Estimates for ideal, clean interfaces

With ML-predicted r2SCAN+rVV10, we obtain for trigonal Ti₂O (0001)/orthorhombic Ag₂SO₄ (001) (remark: this method failed a lab check: work of separation) a work of separation of 3.18 J/m².

Calculations on Immm Nb3B4(001) on Pm-3m FeRh(110) with ML-predicted r2SCAN+rVV10 yield a work of separation of 3.9 J/m².

With ML-predicted r2SCAN+rVV10, we obtain for tetragonal FePt (101)/hexagonal Zr₅Si₃ (0001) a work of separation of 3.56 J/m².

With ML-predicted r2SCAN+rVV10, we obtain for cubic Cr (110)/tetragonal LaOBr (001) (remark: this method failed a lab check: work of separation) a work of separation of 0.59 J/m².